Rough figures, taken from calculations and perturbed at random

Diffusing Mn interstitials carrying total charge +2 in rhombohedral YOF (unpaired electrons: 5) was studied in approximate r2SCAN (remark: In r2SCAN the search met a form with two or more host atoms on other elements' sites, 2.6 eV under the path's top), where its migration energy (within the (0 0 1) plane) equals 2.33 eV.